Estimates, from a fitted model

For each compound: ML-estimated band-gap energy [electronvolts]; ML-estimated formation enthalpy [eV per atom]; ML-estimated thermal conductivity κ [W/(cm K)]; ML-estimated bulk modulus [GPa]; ML-estimated volume per atom [Å³]
Lu₀.₃Tb₀.₇VO₄: 3.6 -3.2 0.066 130 13.41
orthorhombic TlTaSe₃ (Pnma): 0.46 -0.72 0.0064 33 25.6
La₆In₂SnS₁₄: 2.4 -1.9 0.009 57 24.3
La₈FeAs₄Au₃O₂₈: 2.6 -2.5 0.024 100 14.66
KSn₂F₅: 4.6 -2.5 0.010 21 18.39
Na₀.₉₅Li₀.₀₅Ca₂Nb₃O₁₀: 3.7 -3.0 0.016 120 12.80
Ce₂Cs₂NiO₉Sn₂: 2.6 -2.5 0.018 77 16.15
CaLa2NiO5: 2.7 -3.1 0.027 120 13.68
Dy₂Fe₂PbO₇: 1.9 -2.6 0.030 150 12.58
Ba₃Er₂(PSe₄)₄: 2.2 -1.1 0.0073 29 28.0
orthorhombic PbI₀.₈Cl₁.₂ (Pnma): 3.4 -1.0 0.0049 27 30.3
P63mc Ba0.85Cd0.15Se: 2.9 -2.1 0.010 41 33.0
Ca₂MoNiO₆: 2.0 -2.5 0.027 150 11.38
CrFeIrO6: 0.74 -1.4 0.074 190 10.94
CsBiO₂: 2.9 -1.4 0.011 24 23.7
NiS₀.₇Se₀.₃: 0.06 -0.46 0.09 110 14.41
Ba₂SnSe₂S₂: 2.2 -1.6 0.009 31 30.6
CsPbI1.1Br1.9: 2.2 -1.3 0.0026 14 41.1
Bi₂Cl₄O₁₃: 4.8 -0.34 0.011 28 15.30
P63mc Al0.8Ca0.2N: 4.8 -1.6 0.09 170 11.41
Na₄Ba₂S₁₁: 2.6 -1.1 0.011 25 24.8
Mg2Ge0.67Si0.33: 0.72 -0.33 0.039 54 21.5
B₀.₉₁NY₀.₀₉: 4.8 -1.3 0.13 150 9.51
Be₀.₈₄Mg₀.₁₆O: 9.4 -3.1 0.37 200 7.51